Machine-learning estimates, not calculations

the I4/m Ti5Se4 (100)/P212121 ZnO2H2 (001) interface was studied in surrogate r2SCAN+rVV10 (remark: this method failed a lab check: work of separation), where its work of separation equals 0.89 J/m².
P6/mmm NbAu2(10-11) on P63mc GaN(10-10) was studied in surrogate r2SCAN+rVV10 (remark: this method failed a lab check: work of separation), where its work of separation equals 2.21 J/m².